ML estimates (not calculations).

Crystal & Symmetry & Functional & Compression modulus [GPa] \\
\hline
cubic Zn26GeS27 & F-43m & ML-r2SCAN & 75 \\
GaTh3N5 & P4/ncc & ML-r2SCAN & 162 \\
tetragonal Hf21Be4Co8Mo12 & I4/mmm & ML-r2SCAN & 160 \\
triclinic Ga2Cu2SiGeB2 & P-1 & ML-r2SCAN & 112 \\